According to ML-r2SCAN, the rhodium telluride RhTe2 (P21/c, monoclinic) has a resistivity × MFP, worst axis of 56 ×10⁻¹⁶ Ω m².
According to ML-r2SCAN, the yttrium zirconium aluminum fluoride Y7Zr4Al2F4 (Cm, monoclinic) has a resistivity × MFP, worst axis of 89 ×10⁻¹⁶ Ω m².
According to ML-r2SCAN, intermetallic Sr12RhPd6 (R-3, rhombohedral) has a resistivity × MFP, worst axis of 49.3 ×10⁻¹⁶ Ω m².
According to ML-r2SCAN, intermetallic Ca2YAlIn2 (Cmmm, orthorhombic) has a resistivity × MFP, worst axis of 45.3 ×10⁻¹⁶ Ω m².
According to ML-r2SCAN, the lanthanum platinum arsenide LaPt5As2 (Immm, orthorhombic) has a resistivity × MFP, worst axis of 23.9 ×10⁻¹⁶ Ω m².
According to ML-r2SCAN, intermetallic Ca5Mg6 (Cmmm, orthorhombic) has a resistivity × MFP, worst axis of 19.8 ×10⁻¹⁶ Ω m².
According to ML-r2SCAN, intermetallic Mg6FePt (R-3m, rhombohedral) has a resistivity × MFP, worst axis of 19.9 ×10⁻¹⁶ Ω m².
According to ML-r²SCAN+rVV10, Sr4Ge2Bi5 (P2/m, monoclinic) has a resistivity × MFP, worst axis of 29.6 ×10⁻¹⁶ Ω m².
According to ML-r2SCAN, EuPdWO6 (P312) has a resistivity × MFP, worst axis of 161 ×10⁻¹⁶ Ω m².
At the ML-r2SCAN level, intermetallic Pt8Ag2Ga (R3, rhombohedral) shows a resistivity × MFP, worst axis of 18.6 ×10⁻¹⁶ Ω m².
At the ML-r2SCAN level, intermetallic YAuIn4 (Cmcm, orthorhombic) shows a resistivity × MFP, worst axis of 25.7 ×10⁻¹⁶ Ω m².
According to ML-r2SCAN, Zr3Sb4Ge2 (P-62m, hexagonal) has a resistivity × MFP, worst axis of 57 ×10⁻¹⁶ Ω m².
At the ML-r2SCAN level, intermetallic Sc3Pd2Be4 (C2/m, monoclinic) shows a resistivity × MFP, worst axis of 22.6 ×10⁻¹⁶ Ω m².
At the ML-r2SCAN level, intermetallic Sc2Ag (P63/mmc, hexagonal) shows a resistivity × MFP, worst axis of 26.6 ×10⁻¹⁶ Ω m².
According to ML-r2SCAN, MoRu3B4 (P63/m) has a resistivity × MFP, worst axis of 24.1 ×10⁻¹⁶ Ω m².
At the ML-r2SCAN level, intermetallic Mg6CoRh5 (Cmmm, orthorhombic) shows a resistivity × MFP, worst axis of 13.9 ×10⁻¹⁶ Ω m².
At the ML-r2SCAN level, BaGaRuAs2 (I-4m2) shows a resistivity × MFP, worst axis of 38.9 ×10⁻¹⁶ Ω m².
According to ML-r2SCAN, NiCuAl5Ta5B4 (P3m1, trigonal) has a resistivity × MFP, worst axis of 70 ×10⁻¹⁶ Ω m².
According to ML-r2SCAN, the barium silver tungsten telluride Ba2Ag2WTe5 (P-1, triclinic) has a resistivity × MFP, worst axis of 697 ×10⁻¹⁶ Ω m².
According to ML-r2SCAN, Rh2Ga (Pnma) has a resistivity × MFP, worst axis of 21.6 ×10⁻¹⁶ Ω m².
According to ML-r2SCAN, GeAg5Au4 (P4/mmm, tetragonal) has a resistivity × MFP, worst axis of 14.5 ×10⁻¹⁶ Ω m².
According to ML-r²SCAN+rVV10, MnPt3Te8 (R-3m) has a resistivity × MFP, worst axis of 64 ×10⁻¹⁶ Ω m².
According to ML-r2SCAN, the yttrium titanium arsenide Y5TiAs6 (P-3m1, trigonal) has a resistivity × MFP, worst axis of 55 ×10⁻¹⁶ Ω m².
At the ML-r²SCAN+rVV10 level, Tm2BC (C2/m, monoclinic) shows a resistivity × MFP, worst axis of 38.7 ×10⁻¹⁶ Ω m².